Calculated results with some random noise added

monoclinic HfO<sub>2</sub> (P2<sub>1</sub>/c), Ba<sub>Hf</sub>–Mg<sub>Hf</sub> pair by approximate HSE06 (remark: the host may rearrange around Ba_Hf–Mg_Hf(0); the host may rearrange around Ba_Hf(0)) -> complex binding energy for Ba<sub>Hf</sub> (q = 0) + Mg<sub>Hf</sub> (q = 0) ⇌ (Ba<sub>Hf</sub>-Mg<sub>Hf</sub>) (q = 0) (positive means attraction) 1.71 eV
β-Ga<sub>2</sub>O<sub>3</sub> (C2/m), S<sub>O</sub>–O<sub>i</sub> pair by approximate HSE06 (remark: S_O–O_i(+2) has rearranged away from the named sites) -> complex binding energy for S<sub>O</sub> (q = +2) + O<sub>i</sub> (q = 0) ⇌ (S<sub>O</sub>-O<sub>i</sub>) (q = +2) (positive means attraction) 3 eV
α-quartz GeO<sub>2</sub> (P3<sub>1</sub>21), F<sub>O</sub>–N<sub>O</sub> pair by approximate HSE06 (remark: F_O–N_O(0) has rearranged away from the named sites) -> complex binding energy for Fermi level in the middle of the gap (positive means attraction) 1.94 eV
diamond cubic Si (Fd-3m), B on Si's site next to Zn on Si's site by approximate HSE06 -> complex binding energy for neutral defects (positive means attraction) 0.23 eV